Values estimated by a neural network for real and hypothetical materials

[an ML model of a dielectric-dependent hybrid + spin-orbit coupling] interface of KTa0.75Nb0.25O3 with potassium niobate (substrate: Sr0.5Pb0.5SnO3(001)) (remark: this method failed a lab check): valence band lineup (KTa0.75Nb0.25O3 measured from KNbO3) = -0.14 eV
[ML-r²SCAN with HSE06 band edges] film of lanthanum monoselenide on silicon (111) (remark: this method failed a lab check): φ_Bn = 0.63 eV
[ML-r²SCAN+rVV10 with HSE06 band edges] 1L-MoSSe (Se side down) on a lead (111) electrode (remark: this method failed a lab check): φ_Bn = 0.60 eV
[ML-r2SCAN] LiAg3Ge (space group No. 63), neutral vacant Li site (Va_Li), Li-rich: defect formation energy = 1.24 eV
[ML-r²SCAN with HSE06's shift] amorphous Al52Ta26La22 oxide (remark: a learned potential made the glass; this method failed a lab check): predicted E_g (Tauc) = 5.22 eV
[ML-HSE06 + spin-orbit coupling] interface of Hg0.125Mg0.875S0.75Te0.25 with AlAs0.625Sb0.375 (substrate: InP(001)) (remark: this method failed a lab check): conduction band lineup (AlAs0.625Sb0.375 measured from Hg0.125Mg0.875S0.75Te0.25) = 0.39 eV
[ML-r2SCAN] non-crystalline Si-Al-Ti-O (cation ratio Si:Al:Ti = 44:37:19) (remark: a learned potential made the glass): E_form = -3.01 eV atom⁻¹
[ML-r²SCAN+rVV10] non-crystalline Lu/Hf-doped Al2O3 (9 cation % Lu and 5 cation % Hf) (remark: a learned potential made the glass): E_form = -3.31 eV atom⁻¹
[ML-RPBE] HoPtBi (space group F-43m), (110) surface: RPBE ΔE_ads(*N) = 0.60 eV
[ML-r²SCAN+rVV10] Sc2TiB4S (space group No. 187), (10-10) facet: γ_surf = 2.47 J m-2
[an ML model of a dielectric-dependent hybrid + spin-orbit coupling] interface of β-Al0.5In0.5GaO3 with β-Al0.75In0.25GaO3 (substrate: β-Ga2O3(001)) (remark: this method failed a lab check): valence band lineup (β-Al0.5In0.5GaO3 measured from β-Al0.75In0.25GaO3) = 0.25 eV
[ML-r²SCAN+rVV10] Im-3m Ta(111) on F-43m InP(110) (remark: this method failed a lab check): work of separation per unit area = 3.26 J m-2
[ML-r2SCAN] Ba2Pt4Ga3Au (space group P-4m2): Drude plasma frequency = 4.19 eV
[ML-r²SCAN+rVV10] Sc4BiHg3 (space group No. 139), Bi/Hg site exchange, charge: 0: energy required to interchange two atoms on nearby lattice sites = 0.66 eV
[ML-r2SCAN] InCuPt15WAu2 (space group No. 123): predicted band gap E_g = 0.00 eV
[ML-r²SCAN+rVV10] titanium nitride (001)/Mg-terminated potassium magnesium fluoride (001) (cubic perovskite structure) interface (remark: this method failed a lab check): interface separation energy = 0.72 J m-2